Estimated by a model fitted to DFT

At the surrogate r2SCAN+rVV10 level, a film of cubic Ir₂P(111) on cubic TmIn₃(100) shows a work of separation of 3.1 J/m2.
According to surrogate r2SCAN+rVV10, a film of cubic LaPt₂(110) on tetragonal TiSb₂(101) has a work of separation of 2.35 J/m2.
According to surrogate r2SCAN+rVV10, Pa-3 RuS2(100) on I-42m Ag2ZnSnS4(001) has a work of separation of 0.78 J/m2.
At the surrogate r2SCAN+rVV10 level, a film of monoclinic NbAs₂(201̄) on orthorhombic CaH₂(100) (remark: this method failed a lab check: work of separation) shows a work of separation of 1.51 J/m2.
At the surrogate r2SCAN+rVV10 level, I4/mcm CoSn2(100) on I41/amd SrCu2O2(100) (remark: this method failed a lab check: work of separation) shows a work of separation of 1.09 J/m2.
At the surrogate r2SCAN+rVV10 level, a film of hexagonal Pm(0001) on cubic SmRh(111) shows a work of separation of 2.9 J/m2.
According to surrogate r2SCAN+rVV10, a film of tetragonal ZrSiS(001) on monoclinic HfO₂(101̄) (remark: this method failed a lab check: work of separation) has a work of separation of 0.74 J/m2.
At the surrogate r2SCAN+rVV10 level, a film of rhombohedral BiI₃(011̄2) on cubic ZnS(110) shows a work of separation of 0.23 J/m2.
According to surrogate r2SCAN+rVV10, a film of tetragonal Tb₂O₂Te(101) on cubic Si(110) has a work of separation of 1.19 J/m2.
According to surrogate r2SCAN+rVV10, Imma BaPbO3(100) on P42/mnm GeO2(110) has a work of separation of 1.24 J/m2.
At the surrogate r2SCAN+rVV10 level, a film of cubic HoTl(100) on orthorhombic HfGe₂(010) shows a work of separation of 3.28 J/m2.
At the surrogate r2SCAN+rVV10 level, P-6m2 ZrTe(11-20) on Pnma SrSnO3(010) (remark: this method failed a lab check: work of separation) shows a work of separation of 2.35 J/m2.